Neural-network predictions for known or invented materials:

formula, theory, remark, electron barrier height [eV]
PdSn on ZnSe(110), ML-r2SCAN with HSE06 band edges, this method failed a lab check, 1.1
6H-SiC(0001) with a ScCu overlayer, ML-r2SCAN with HSE06 band edges, this method failed a lab check, 1.0
AlN(0001) with an Ag₃Sb overlayer, ML-r2SCAN with HSE06 band edges, this method failed a lab check, 2.0
AlN(000-1) with a Ta₅Si₃ overlayer, ML-r2SCAN with HSE06 band edges, this method failed a lab check, 2.4
SiGe(001) with a ScB₁₂ overlayer, ML-r2SCAN with HSE06 band edges, this method failed a lab check, 0.5
diamond(111) with a PdTe₂ overlayer, ML-r2SCAN with HSE06 band edges, this method failed a lab check, 3.9
ZnTe(110) with a HfN overlayer, ML-r2SCAN with HSE06 band edges, this method failed a lab check, 1.0
4H-SiC(000-1) with a Ca₂In overlayer, ML-r2SCAN with HSE06 band edges, this method failed a lab check, 2.4